Values estimated by a neural network for possibly hypothetical materials (not first-principles results):

Calculations on the (210) surface of Zr2CoSb2 (F-43m) with ML-r2SCAN yield a workfunction of 3.92 eV.
Calculations on the (110) facet of Zr₇In₇Ag₁₈Pt₃ (Fm-3m) with ML-r2SCAN yield a workfunction of 4.27 eV.